Estimates for ideal, clean interfaces

## WC (101̄0) on a Cd (0001) substrate
surrogate r²SCAN+rVV10 results
separation work: 1.4 J/m2

## VN (100) on a LuMg (111) substrate
surrogate r²SCAN+rVV10 results
separation work: 2 J/m2

## TiSe (101̄0) on a TaN (101̄0) (P6̄m2) substrate
surrogate r²SCAN+rVV10 results
separation work: 0.7 J/m2

## V₃Ge (100) on a PtTe (0001) substrate
surrogate r²SCAN+rVV10 results
separation work: 2.1 J/m2

## Nb₃Se₄ (101̄0) on a KZnF₃ (110) substrate
surrogate r²SCAN+rVV10 results
remark: this method failed a lab check: work of separation
separation work: 1 J/m2

## BiAlO₃ (112̄0) on a GaSb (110) substrate
surrogate r²SCAN+rVV10 results
separation work: 1 J/m2

## rhombohedral BaTiO₃ (112̄0) on an InS (100) substrate
surrogate r²SCAN+rVV10 results
separation work: 0.7 J/m2

## CaMg₂Bi₂ (0001) on an AlF₃ (0001) substrate
surrogate r²SCAN+rVV10 results
separation work: 1.1 J/m2

## PtS (110) on a Ca₃PN (100) substrate
surrogate r²SCAN+rVV10 results
separation work: 1.8 J/m2

## PtSi (011) on a SrZnO₂ (100) substrate
surrogate r²SCAN+rVV10 results
remark: this method failed a lab check: work of separation
separation work: 2 J/m2

## YPt₃ (111) on a TmTl (110) substrate
surrogate r²SCAN+rVV10 results
separation work: 3 J/m2

## ThP (100) on a Cu₂O (110) substrate
surrogate r²SCAN+rVV10 results
remark: this method failed a lab check: work of separation
separation work: 2.1 J/m2